Compound  Space group  Case  Functional  Remark  Result
cubic PrHg (110) on trigonal Ta₂C (0001)  -  -  ML-r²SCAN+rVV10  this method failed a lab check  work of separation 3.01 J/m²
CaLaPd₂Zn₂  P3̄m1, #164  -  ML-r²SCAN  -  bulk modulus 66 GPa
a-HfAlON (23.9 at.% Hf, 18 at.% Al, 24.4 at.% O and 33.7 at.% N)  -  -  ML-r²SCAN+rVV10  a learned potential made the glass  formation energy -2.34 eV/atom
K₃Ca₂TaO₆(001) surface  P1̄, #2  -  ML-r²SCAN  -  ionization potential 2.21 eV
Pb₀.₅Ca₀.₅GeO₃/BiGa₀.₅Al₀.₅O₃ heterojunction, pseudomorphic on LSAT(001)  -  -  an ML model of a dielectric-dependent hybrid + SOC  this method failed a lab check  electron barrier from the first layer into the second 1.17 eV
amorphous Sn64In20Ga16 oxide  -  -  ML-r²SCAN  a learned potential made the glass  static dielectric constant 14.6
a-Ge-Sn-O (cation ratio Ge:Sn = 73:27)  -  -  ML-r²SCAN+rVV10  a learned potential made the glass  formation energy -1.68 eV/atom
In₀.₃₇₅Al₀.₀₆₂₅Ga₀.₅₆₂₅As₀.₁₈₇₅P₀.₀₆₂₅Sb₀.₇₅/Hg₀.₅Cd₀.₂₅Mg₀.₂₅Se heterojunction, pseudomorphic on ZnTe(001)  -  -  ML-HSE06 + SOC  this method failed a lab check  electron barrier from the first layer into the second -0.62 eV
AlVFeCuO6  P21  (210) surface, from the bulk band edges  ML-r²SCAN+U  -  ionization potential 6.03 eV
Hf2GaB  P63/mmc  -  ML-r²SCAN  -  resistivity at 300 K 32.7 μΩ cm
ErThB₄  Pbam, #55  -  ML-r²SCAN  -  plasma frequency 3.45 eV
ScBiO₃  P6/mmm, #191  Bi vacancy hopping, ion charge: 3, path: the easiest  ML-r²SCAN on a learned potential's paths  -  migration barrier 2.58 eV
Ba3In2(AsO4)4  P21/c  neutral O vacancy, O-rich  ML-HSE  -  formation energy 2.28 eV
CaLaHg2B3O9  R-3  -  ML-r²SCAN  -  formation energy -2.37 eV per atom
Hf₂Cu contact on SiGe (110)  -  -  ML-r²SCAN  -  interface energy -0.10 J/m²
Cu (111)/ZnTiO₃ (101̄4)  -  -  ML-r²SCAN+rVV10 with HSE06 band edges  -  electron barrier 1.41 eV
In₀.₄₃₇₅Ga₀.₅₆₂₅As₀.₉₃₇₅Sb₀.₀₆₂₅/GaSb₀.₅P₀.₅ heterojunction, pseudomorphic on GaAs(001)  -  -  ML-HSE06 + SOC  this method failed a lab check  electron barrier from the first layer into the second 0.70 eV
tetragonal Na₂HgO₂ (110)/tetragonal CuGaS₂ (110) stack  -  -  ML-r²SCAN+rVV10 with HSE06 band edges  -  valence offset (film less substrate) -1.91 eV
NbN (100)/single-layer MoSi₂N₄ contact  -  -  ML-r²SCAN+rVV10  -  unrelaxed work of separation 0.66 J/m²
tetragonal LaOCl (001)/cubic InP (110) stack, lattice match 2  -  -  ML-r²SCAN+rVV10 with HSE06 band edges  -  valence offset (film less substrate) -2.55 eV
Sr contact on InGaAs₂ (110)  -  -  ML-r²SCAN  -  interface energy -2.69 J/m²
trigonal HfS₂ (0001) on orthorhombic YSi (111)  -  -  ML-r²SCAN+rVV10  this method failed a lab check  work of separation 0.96 J/m²
La2PdAs2  C2/m  (001) surface  ML-RPBE  -  adsorption energy of C by RPBE 3.45 eV
Ce₆Pd₁₃Cd₄  Im3̄m, #229  -  ML-r²SCAN  -  bulk modulus 96 GPa
MgIn on top of amorphous HfO₂  -  -  ML-r²SCAN  a learned potential made the glass  unrelaxed work of separation 1.74 J/m²
a-As-Se (48 at.% Se, balance As)  -  -  ML-r²SCAN+D3  a learned potential made the glass  formation energy 0.01 eV/atom
Pmn21 Cu2HgSiSe4(010) on R3m InSe(0001)  -  -  ML-r²SCAN+rVV10 with HSE06 band edges  -  valence offset (film less substrate) 0.15 eV
Cs₃Y₂CrFeF₁₄  C2/m, #12  -  ML-r²SCAN+U  -  formation energy -3.56 eV per atom
LiBa₂AsO  P2₁/m, #11  -  ML-r²SCAN+rVV10  -  formation energy -1.86 eV per atom
Ti₃Zr₂B₄(0001) surface  P6̄m2, #187  -  ML-r²SCAN  -  work function 4.30 eV
Ag₄TeSe₅  I4/m, #87  neutral Se vacancy defect (Vac(Se)), Se-rich  ML-r²SCAN+rVV10  -  formation energy 0.59 eV
CaOs₃V₂  P6/mmm, #191  -  ML-r²SCAN  -  formation energy -0.12 eV per atom